Estimates for ideal, clean interfaces

Pm-3m HoTl(111) on Pm-3m MgPd(111)
functional: estimated r²SCAN+rVV10
work per unit area to separate the interface into two free surfaces: 2.63 J/m^2

P63/mmc Re(10-10) on P4132 Ta3Al2C(110)
functional: estimated r²SCAN+rVV10
work per unit area to separate the interface into two free surfaces: 4.79 J/m^2

CaIn2P2(10-10)/TlBiS2(10-14) interface
functional: estimated r²SCAN+rVV10
work per unit area to separate the interface into two free surfaces: 0.7 J/m^2

TiRe(100)/SrPd5(0001) interface
functional: estimated r²SCAN+rVV10
work per unit area to separate the interface into two free surfaces: 4.66 J/m^2

Mo2C(010)/HoTl(110) interface
functional: estimated r²SCAN+rVV10
work per unit area to separate the interface into two free surfaces: 3.41 J/m^2

NbTe4(110)/HfSiO4(101) interface
functional: estimated r²SCAN+rVV10
remark: this method failed a lab check: work of separation
work per unit area to separate the interface into two free surfaces: 0.55 J/m^2

P6/mmm BaAg5(0001) on Cmcm BaZnOS(110)
functional: estimated r²SCAN+rVV10
remark: this method failed a lab check: work of separation
work per unit area to separate the interface into two free surfaces: 1.32 J/m^2

Pd(111) on InTaO4(−111) (wolframite structure)
functional: estimated r²SCAN+rVV10
remark: this method failed a lab check: a work of adhesion's change between two substrates
reversible work per unit area to separate the interface into two free surfaces: 1.26 J/m^2

Pt2Si(100)/ZnTe(100) interface
functional: estimated r²SCAN+rVV10
remark: this method failed a lab check: work of separation
work per unit area to separate the interface into two free surfaces: 1.29 J/m^2

HoAs(100)/Ca4Al6O13(100) interface
functional: estimated r²SCAN+rVV10
remark: this method failed a lab check: work of separation
work per unit area to separate the interface into two free surfaces: 0.97 J/m^2

P63/mmc NiSb(10-10) on Pm-3m HfRu(100)
functional: estimated r²SCAN+rVV10
work per unit area to separate the interface into two free surfaces: 2.94 J/m^2

KErS2(0001)/CdCl2(0001) interface
functional: estimated r²SCAN+rVV10
work per unit area to separate the interface into two free surfaces: 0.26 J/m^2

Ti2GaC(0001)/OsAl2(001) interface
functional: estimated r²SCAN+rVV10
remark: this method failed a lab check: work of separation
work per unit area to separate the interface into two free surfaces: 3.88 J/m^2

RuSi(110)/LaCuOS(102) interface
functional: estimated r²SCAN+rVV10
work per unit area to separate the interface into two free surfaces: 1.41 J/m^2

Pm-3n Mo3Ge(100) on P-3m1 ZrTe2(0001)
functional: estimated r²SCAN+rVV10
work per unit area to separate the interface into two free surfaces: 1.69 J/m^2

Tl(0001)/Ni2B(110) interface
functional: estimated r²SCAN+rVV10
work per unit area to separate the interface into two free surfaces: 2.4 J/m^2

PtSi(100)/Sr3P4(110) interface
functional: estimated r²SCAN+rVV10
remark: this method failed a lab check: work of separation
work per unit area to separate the interface into two free surfaces: 1.72 J/m^2

PaN(111)/CaTi2O4(010) interface
functional: estimated r²SCAN+rVV10
work per unit area to separate the interface into two free surfaces: 3.18 J/m^2

WSe2(0001)/GdNbO4(110) interface
functional: estimated r²SCAN+rVV10
work per unit area to separate the interface into two free surfaces: 0.29 J/m^2

ScAl3(110)/YbPd(110) interface
functional: estimated r²SCAN+rVV10
work per unit area to separate the interface into two free surfaces: 2.41 J/m^2

Fm-3m VH2(111) on P63/mmc Co(10-11)
functional: estimated r²SCAN+rVV10
work per unit area to separate the interface into two free surfaces: 3.62 J/m^2

α-W(100)/VP(10-10) interface
functional: estimated r²SCAN+rVV10
work per unit area to separate the interface into two free surfaces: 4.25 J/m^2

Mo2N(001) covered by Pt(001)
functional: estimated r²SCAN+rVV10
remark: this method has passed no lab check, and failed one on pairs that react
reversible work per unit area to separate the interface into two free surfaces: 4.2 J/m^2

LaAlO3(10−14) covered by Ce(001)
functional: estimated r²SCAN+rVV10
remark: this method failed a lab check: a work of adhesion's change between two substrates
reversible work per unit area to separate the interface into two free surfaces: 2.15 J/m^2

SmRh(100)/triclinic HfZrO4(001) [baddeleyite (001)] interface
functional: estimated r²SCAN+rVV10
remark: this method failed a lab check: work of separation
work per unit area to separate the interface into two free surfaces: 2.09 J/m^2

W2B(001)/K(100) interface
functional: estimated r²SCAN+rVV10
work per unit area to separate the interface into two free surfaces: 1.18 J/m^2

TiAlN2(001) [rock salt (100)]/NiB(010) interface
functional: estimated r²SCAN+rVV10
work per unit area to separate the interface into two free surfaces: 3.62 J/m^2

Pnma Co2Si(001) on P63/mmc Hf(10-11)
functional: estimated r²SCAN+rVV10
work per unit area to separate the interface into two free surfaces: 4.54 J/m^2

Fd-3m NdPt2(111) on P-31m PbSb2O6(11-20)
functional: estimated r²SCAN+rVV10
remark: this method failed a lab check: work of separation
work per unit area to separate the interface into two free surfaces: 3.43 J/m^2

CoAl(110)/K2Te(111) interface
functional: estimated r²SCAN+rVV10
remark: this method failed a lab check: work of separation
work per unit area to separate the interface into two free surfaces: 0.35 J/m^2

Ca4Sb2O(001)/MgCN2(01-12) interface
functional: estimated r²SCAN+rVV10
work per unit area to separate the interface into two free surfaces: 0.48 J/m^2

t-ZrO2(101)/CaCd2P2(0001) interface
functional: estimated r²SCAN+rVV10
work per unit area to separate the interface into two free surfaces: 0.73 J/m^2